Approximate values from a learned model for known or invented materials (not calculations)

Na₇TaO₆ (No. 1) | ML-HSE06 | high-frequency relative permittivity: 2.7
TiPtGe (No. 216) | ML-r²SCAN | ε_elec from r2SCAN: 17
Na₄Cd₂SnF₁₂ (No. 148) | ML-HSE06 | high-frequency relative permittivity: 2.0
BaSnF₆ (No. 67) | ML-r²SCAN | ε_elec from r2SCAN: 2.2